Output of a DFT surrogate for possibly hypothetical materials (not first-principles results)

- Pb2PO3N (space group Pnma): ML-r²SCAN + SOC coefficient α of the linear-in-k spin splitting in the conduction band 0.0000 eV Å
- SrSbO2Cl (space group P21/m): ML-r²SCAN + SOC coefficient α of the linear-in-k spin splitting in the conduction band 0.0000 eV Å
- Ca<sub>2</sub>Cl<sub>8</sub>PbSr (space group P2/m, No. 10): ML-r²SCAN + SOC coefficient α of the linear-in-k spin splitting in the conduction band 0.0000 eV Å
- SnGe7N10 (space group Pc): ML-r²SCAN + SOC coefficient α of the linear-in-k spin splitting in the conduction band 0.0959 eV Å
- C<sub>17</sub>H<sub>14</sub>O<sub>6</sub>S (space group P-1, No. 2): ML-r²SCAN + SOC coefficient α of the linear-in-k spin splitting in the conduction band 0.0000 eV Å
- H<sub>2</sub>La<sub>4</sub>Li<sub>2</sub>N<sub>6</sub>Si (space group P1, No. 1): ML-r²SCAN + SOC coefficient α of the linear-in-k spin splitting in the conduction band 0.0673 eV Å
- AgCsHfTe<sub>3</sub> (space group P2<sub>1</sub>/m, No. 11): ML-r²SCAN + SOC coefficient α of the linear-in-k spin splitting in the conduction band 0.0000 eV Å
- At<sub>4</sub>AuCs<sub>6</sub>Sb<sub>2</sub>Zn (space group Amm2, No. 38): ML-r²SCAN + SOC coefficient α of the linear-in-k spin splitting in the conduction band 0.2605 eV Å
- HoO<sub>3</sub>Rh (space group C2/m, No. 12): ML-r²SCAN + SOC coefficient α of the linear-in-k spin splitting in the conduction band 0.0000 eV Å
- C<sub>11</sub>H<sub>23</sub>N<sub>3</sub>OS<sub>2</sub> (space group P-1, No. 2): ML-r²SCAN + SOC coefficient α of the linear-in-k spin splitting in the conduction band 0.0000 eV Å
- H<sub>11</sub>I<sub>2</sub>N<sub>3</sub>O<sub>2</sub>Si<sub>14</sub> (space group P-1, No. 2): ML-r²SCAN + SOC coefficient α of the linear-in-k spin splitting in the conduction band 0.0000 eV Å
- LiO<sub>12</sub>Ti<sub>2</sub>V<sub>3</sub> (space group Cmcm, No. 63): ML-r²SCAN + SOC coefficient α of the linear-in-k spin splitting in the conduction band 0.0000 eV Å
- C<sub>9</sub>H<sub>11</sub>ScF<sub>2</sub>S (space group P-1, No. 2): ML-r²SCAN + SOC coefficient α of the linear-in-k spin splitting in the conduction band 0.0000 eV Å
- CsNaTe<sub>5</sub> (space group Cm, No. 8): ML-r²SCAN + SOC coefficient α of the linear-in-k spin splitting in the conduction band 0.2472 eV Å
- ordered Cs<sub>4.5</sub>K<sub>1.5</sub>Cu<sub>2</sub>GeS<sub>6</sub> (space group P1, No. 1): ML-r²SCAN + SOC coefficient α of the linear-in-k spin splitting in the conduction band 0.0626 eV Å
- Al<sub>2</sub>O<sub>5</sub>Zn<sub>2</sub> (space group Pmc2<sub>1</sub>, No. 26): ML-r²SCAN + SOC coefficient α of the linear-in-k spin splitting in the conduction band 0.0339 eV Å
- Cs2Sc2CeS6 (space group C2/m): ML-r²SCAN + SOC coefficient α of the linear-in-k spin splitting in the conduction band 0.0000 eV Å
- Ca4P6O19 (space group P-1): ML-r²SCAN + SOC coefficient α of the linear-in-k spin splitting in the conduction band 0.0000 eV Å
- Ce<sub>2</sub>Cu<sub>3</sub>KS<sub>5</sub> (space group Cmcm, No. 63): ML-r²SCAN + SOC coefficient α of the linear-in-k spin splitting in the conduction band 0.0000 eV Å
- Br<sub>6</sub>Fr<sub>2</sub>TlY (space group Fm-3m, No. 225): ML-r²SCAN + SOC coefficient α of the linear-in-k spin splitting in the conduction band 0.0000 eV Å
- SrBiVO5 (space group P1): ML-r²SCAN + SOC coefficient α of the linear-in-k spin splitting in the conduction band 0.4005 eV Å
- K2UO2Se2 (space group C2/m): ML-r²SCAN + SOC coefficient α of the linear-in-k spin splitting in the conduction band 0.0000 eV Å
- KNb<sub>2</sub>O<sub>8</sub>P (space group C2/c, No. 15): ML-r²SCAN + SOC coefficient α of the linear-in-k spin splitting in the conduction band 0.0000 eV Å
- Na3Ca2SbO6 (space group Fddd): ML-r²SCAN + SOC coefficient α of the linear-in-k spin splitting in the conduction band 0.0000 eV Å
- Ge2H3CaCl2N3S (space group P21/c): ML-r²SCAN + SOC coefficient α of the linear-in-k spin splitting in the conduction band 0.0000 eV Å
- As<sub>2</sub>Cs<sub>2</sub>KSc (space group Ibam, No. 72): ML-r²SCAN + SOC coefficient α of the linear-in-k spin splitting in the conduction band 0.0000 eV Å
- C<sub>6</sub>H<sub>3</sub>N<sub>3</sub>O<sub>2</sub>Te (space group P2<sub>1</sub>/c, No. 14): ML-r²SCAN + SOC coefficient α of the linear-in-k spin splitting in the conduction band 0.0000 eV Å
- Al<sub>2</sub>Ga<sub>2</sub>In<sub>6</sub>S<sub>9</sub>Se<sub>4</sub> (space group P1, No. 1): ML-r²SCAN + SOC coefficient α of the linear-in-k spin splitting in the conduction band 0.0851 eV Å
- Cl<sub>2</sub>Ge<sub>24</sub>H<sub>20</sub>N<sub>4</sub> (space group P-1, No. 2): ML-r²SCAN + SOC coefficient α of the linear-in-k spin splitting in the conduction band 0.0000 eV Å
- Cd<sub>2</sub>Mg<sub>17</sub>SrTe<sub>26</sub>Zn<sub>6</sub> (space group R-3m, No. 166): ML-r²SCAN + SOC coefficient α of the linear-in-k spin splitting in the conduction band 0.0000 eV Å
- Bi<sub>2</sub>Fr<sub>3</sub>Sc (space group Ibam, No. 72): ML-r²SCAN + SOC coefficient α of the linear-in-k spin splitting in the conduction band 0.0000 eV Å
- Cs<sub>4</sub>O<sub>24</sub>Se<sub>3</sub>Te<sub>3</sub>Zr<sub>2</sub> (space group R-3m, No. 166): ML-r²SCAN + SOC coefficient α of the linear-in-k spin splitting in the conduction band 0.0000 eV Å